Properties predicted by machine learning for known or invented materials (not first-principles results)

We ran ML-r2SCAN+rVV10 on a titanium dioxide (101) (P4₂/mnm)/tetragonal cesium azide (100) stack (remark: this method failed a lab check) and found that its separation work is 0.7 J m-2. When titanium trisulfide monolayer supported on rhodium (111) is calculated with ML-r2SCAN+rVV10 with HSE06 band edges (remark: this method failed a lab check), the Schottky barrier Φ_n is 0.2 eV. When Sr3WO6 [C2/c] is calculated with ML-r2SCAN+U+rVV10 and HSE06, the ε_inf is 3.7. We ran ML-RPBE on a (112) slab of hafnium cobalt phosphide (HfCo₂P₂) [I4/mmm] and found that its E_ad of N using RPBE is -0.2 eV.